Cs2Po (Fm-3m) by ML-r²SCAN+rVV10 -> hole mass 4.1 m_0